Task: estimate the ML-r2SCAN result for Sr3BiScO6 (Pna21).
Answer: static k value 17.4

Task: estimate the ML-HSE06 result for the (101) surface of tetragonal Bi₃O₂Se₃ (No. 139) (from the bulk band edges).
Answer: ionisation energy 4.69 eV

Q: What does ML-r²SCANh give for orthorhombic IAgO₃ (No. 62)?
A: The high-frequency dielectric constant is 4.20.

Task: estimate the ML-HSE06 + SOC result for the interface of In₀.₀₆₂₅Ga₀.₉₃₇₅P₀.₃₁₂₅Sb₀.₆₈₇₅ with In₀.₅Al₀.₅As₀.₈₇₅Sb₀.₁₂₅, pseudomorphic on InP(110) (remark: this method failed a lab check).
Answer: barrier height for electrons going from In₀.₀₆₂₅Ga₀.₉₃₇₅P₀.₃₁₂₅Sb₀.₆₈₇₅ to In₀.₅Al₀.₅As₀.₈₇₅Sb₀.₁₂₅ -0.17 eV

Q: What does ML-r²SCAN+rVV10 give for 1L-ZrS₂ on a PdBi₂ electrode?
A: The unrelaxed work of adhesion is 0.47 J/m2.

Q: What does ML-r2SCAN give for the (10-10) surface of ThCaTl (P-62m)?
A: The work function φ is 3.08 eV.

Q: What does ML-r²SCAN+U give for monoclinic Ca₃Fe₆Si₂O₁₆ (No. 6)?
A: The me* is 8.2 m0.

Q: What does ML-r²SCAN+rVV10 give for Sr9Mg6Nb5As20 (C2)?
A: The plasma energy is 1.32 eV.

Task: estimate the ML-DD-RSH-CAM result for an interstitial Cu atom in cubic silicon (Si) (No. 227) (remark: further charges may be stable).
Answer: charge-state transition level (+1/0) referenced to the VBM 1.07 eV

Task: estimate the ML-HSE06 result for C on the O site in orthorhombic magnesium dititanate (MgTi₂O₅) (No. 63) (remark: further charges may be stable).
Answer: charge-state transition level (+1/0) referenced to the VBM 3.11 eV

Q: What does ML-r²SCAN+rVV10 with HSE06 band edges give for an interstitial Li atom in rhombohedral KTbS₂ (No. 166) (in the growth regime where the defect forms most readily) (remark: further charges may be stable)?
A: The formation energy ΔEf with the Fermi level at the center of the bandgap is -0.43 eV.

Task: estimate the ML-r2SCAN result for orthorhombic Ga₄NiIrPt₂ (No. 44).
Answer: plasma energy 5.02 eV

Q: What does ML-r2SCAN give for amorphous Se59Ta35Sr6 oxide (remark: a learned potential made the glass)?
A: The ΔEf is -2.13 eV/atom.

Q: What does ML-r2SCAN give for the (101̄1) surface of rhombohedral Pd₃Te₂ (No. 155)?
A: The energy of fluorine adsorption with the regularized-restored SCAN (r²SCAN) functional is 0.44 eV.

Q: What does ML-r²SCAN+rVV10 give for the Pt₃Sn (111)/Al-terminated Nb₂AlC (0001) interface (remark: this method failed a lab check)?
A: The work of separation is 3.88 J/m2.

Task: estimate the ML-r²SCAN+rVV10 with HSE06 band edges result for the La (111)/LiYF₄ (112) interface.
Answer: Schottky barrier height for electrons 2.65 eV